ML estimates for known or invented materials.

formula & space group & functional & remark & maximum zone-center phonon frequency (no LO-TO splitting) [1/cm] \\
\hline
cesium rubidium fluoride (Cs$_5$RbF$_6$) & C2/m, monoclinic & ML-r2SCAN meta-GGA & without LO-TO splitting & 242 \\
SiOTe & C2/m & ML-r²SCAN+rVV10 & without LO-TO splitting & 1120 \\
manganese iron fluoride (MnFeF$_5$) & C2/c, monoclinic & ML-r²SCAN+U & without LO-TO splitting & 588 \\
CoTe4Cl & P2/m & ML-r²SCAN+rVV10 & without LO-TO splitting & 242 \\
rubidium chromium fluoride (Rb$_2$CrF$_6$) & Fm$\bar{3}$m, cubic & ML-r²SCAN+U & without LO-TO splitting & 623 \\
Tc3MnC & Pm-3m & ML-r2SCAN meta-GGA & without LO-TO splitting & 603 \\
intermetallic YSn$_2$ & I4$_1$/amd, tetragonal & ML-r2SCAN meta-GGA & without LO-TO splitting & 170 \\
strontium europium manganese oxide (Sr$_2$Eu$_6$Mn$_3$O$_{13}$) & Cmme, orthorhombic & ML-r²SCAN+U & without LO-TO splitting & 623 \\
gold indium selenide (AuInSe$_2$) & P$\bar{1}$, triclinic & ML-r²SCANh & without LO-TO splitting & 241 \\
SrLa(O$_2$)$_2$ & C2/m, monoclinic & ML-r2SCAN meta-GGA & without LO-TO splitting & 1105 \\
barium magnesium bromide (Ba$_2$MgBr$_6$) & P2$_1$/c, monoclinic & ML-HSEsol & without LO-TO splitting & 248 \\
SrPNa$_3$ & P1, triclinic & ML-r²SCAN+rVV10 & without LO-TO splitting & 259 \\
RhSe6Br3 & R-3c & ML-r²SCAN+rVV10 & without LO-TO splitting & 266 \\
Rb2LiVTe4 & P-1 & ML-r²SCAN+rVV10 & without LO-TO splitting & 366 \\
ZrO(SeO4) & C2/c & ML-r2SCAN meta-GGA & without LO-TO splitting & 990 \\
sodium platinum selenide (NaPt$_2$Se$_3$) & P$\bar{3}$m1, trigonal & ML-r2SCAN meta-GGA & without LO-TO splitting & 236 \\
AgYSiS$_4$ & I$\bar{4}$, tetragonal & ML-r2SCAN meta-GGA & without LO-TO splitting & 522 \\
RuSO$_4$ & P4$_2$/m, tetragonal & ML-r2SCAN meta-GGA & without LO-TO splitting & 1090 \\
SrZrMnSiO$_7$ & P$\bar{1}$, triclinic & ML-r2SCAN meta-GGA & without LO-TO splitting & 937 \\
Ba$_3$YB$_9$O$_{18}$ & P6$_3$/m, hexagonal & ML-r2SCAN meta-GGA & without LO-TO splitting & 1553 \\
ZnAl$_2$SeS$_3$ & P1, triclinic & ML-r2SCAN meta-GGA & without LO-TO splitting & 445 \\
NF$_2$ & Pbca, orthorhombic & ML-r2SCAN meta-GGA & without LO-TO splitting & 1938 \\
Sr$_4$N$_2$IBr & R$\bar{3}$m, rhombohedral & ML-r²SCAN+rVV10 & without LO-TO splitting & 408 \\
RbAu(SO$_4$)$_2$ & C2/c, monoclinic & ML-r2SCAN meta-GGA & without LO-TO splitting & 1300 \\
intermetallic ScPtAl & Cmcm, orthorhombic & ML-r2SCAN meta-GGA & without LO-TO splitting & 345 \\
K4P3Pd2 & Cmcm & ML-r²SCAN+rVV10 & without LO-TO splitting & 421 \\
barium silver manganese fluoride (Ba$_2$AgMn$_3$F$_{12}$) & C2/m, monoclinic & ML-r²SCAN+U & without LO-TO splitting & 511 \\
PtIn2SeS3 & Cm & ML-r2SCAN meta-GGA & without LO-TO splitting & 348 \\
AsZn2VO6 & I4/mmm & ML-r2SCAN meta-GGA & without LO-TO splitting & 845 \\
yttrium gallium iron oxide (Y$_2$GaFeO$_6$) & Pm, monoclinic & ML-r²SCAN+U & without LO-TO splitting & 678 \\
lanthanum hafnium oxide (La$_2$Hf$_4$O$_9$) & P4/mmm, tetragonal & ML-r2SCAN meta-GGA & without LO-TO splitting & 708 \\
copper iron tin sulfide (Cu$_6$FeSnS$_8$) & F$\bar{4}$3m, cubic & ML-r2SCAN meta-GGA & without LO-TO splitting & 364 \\